Neural-network predictions (not simulated directly):

Calculations on H dissolved in Cu at 900 K with ML-r2SCAN yield a free energy of solute segregation to grain boundaries of -0.19 eV. With ML-r2SCAN and HSE06, we obtain for triclinic La6 O23 Pb6 Sr6 (P-1) a static dielectric constant of 25.9. Calculations on triclinic Ca2 Co1 H8 (P-1) with ML-r2SCAN yield an effective mass of electrons of 1.87 m₀. Calculations on hexagonal F9 Ga2 Tl3 (P63/mmc) with ML-r2SCAN yield a static dielectric constant of 20.1. Calculations on P63/mmc Mo2GaC (0001) on R-3m B6P (10-11) with ML-r2SCAN+rVV10 with HSE06 band edges (remark: this method failed a lab check) yield an n-type Schottky barrier height of 1.34 eV. With ML-r2SCAN, we obtain for B dissolved in Al at 550 K a free energy of solute segregation to grain boundaries of -0.82 eV. With ML-r2SCAN, we obtain for amorphous Al51Si33Sc16 oxide (remark: a learned potential made the glass) an estimated bandgap energy with band tails included of 4.31 eV. With ML-r2SCAN, we obtain for tetragonal Cr2 Ho2 O7 (I41/a) (temperature: 300) an isotopically pure average lattice thermal conductivity at 300 K (r2SCAN, BTE) of 2.80 W m⁻¹ K⁻¹.